Calculated results with some random noise added

GaN, magnesium–cadmium complex (Mg$_\text{Ga}$–Cd$_\text{Ga}$)
functional: approximate hybrid DFT (HSE06)
transition level ε(-2/-1) measured from the VBM: 0.93 eV

monoclinic ZrO2 [P21/c], C on O's site next to Ca on Zr's site
functional: approximate hybrid DFT (HSE06)
remark: the host may rearrange around C_O–Ca_Zr(+2); the host may rearrange around C_O–Ca_Zr(+1)
transition level ε(+1/+2) measured from the VBM: 2.65 eV

ordered Hf$_{0.5}$Zr$_{0.5}$O$_{2}$ [Pc, #7], strontium–strontium complex (Sr$_\text{Hf}$–Sr$_\text{Hf}$), ordered alloy
functional: approximate hybrid DFT (HSE06)
remark: Sr_Hf–Sr_Hf(-4) can rearrange into a lower defect
transition level ε(-4/-2) measured from the VBM: 2.51 eV

diamond cubic Si [Fd-3m], B on Si's site next to interstitial Ni
functional: approximate hybrid DFT (HSE06)
transition level ε(-1/0) measured from the VBM: 0.21 eV

HfO2 [Pca21], La on Hf's site next to Y on Hf's site
functional: approximate hybrid DFT (HSE06)
remark: the host may rearrange around La_Hf–Y_Hf(+1)
transition level ε(0/+1) measured from the VBM: 0.11 eV

4H-SiC [P6$_{3}$mc, #186], fluorine–phosphorus complex (F$_\text{i}$–P$_\text{Si}$)
functional: approximate hybrid DFT (HSE06)
transition level ε(0/+2) measured from the VBM: 0.62 eV

alpha-quartz SiO$_{2}$ [P3$_{2}$21, #154], fluorine–arsenic complex (F$_\text{O}$–As$_\text{Si}$)
functional: approximate hybrid DFT (HSE06)
transition level ε(0/+2) measured from the VBM: 1.58 eV